| Formula | Functional | Dens. [g cm⁻³] |
|---|---|---|
| amorphous Sb34Ge18Si10S38 | an ML model of a learned potential | 4.01 |
| amorphous Ga-La-Al-Sr-O (cation ratio Ga:La:Al:Sr = 50:22:23:5) | an ML model of a learned potential | 4.51 |
| amorphous Si₂₂.₆Sr₂₁.₇O₃₃.₄N₂₂.₃ | an ML model of a learned potential | 3.74 |
| amorphous Si-Ti-La-Ta-O (cation ratio Si:Ti:La:Ta = 34:31:28:7) | an ML model of a learned potential | 4.57 |
| amorphous Ge-Sr-O (cation ratio Ge:Sr = 56:44) | an ML model of a learned potential | 4.07 |
| amorphous silicon-arsenic-selenium (28 at.% Si, 25 at.% As and 47 at.% Se) | an ML model of a learned potential | 3.40 |
| amorphous Si45Sc30Eu25 oxide | an ML model of a learned potential | 3.45 |
| amorphous Si-Y-Al-O (cation ratio Si:Y:Al = 45:29:26) | an ML model of a learned potential | 3.31 |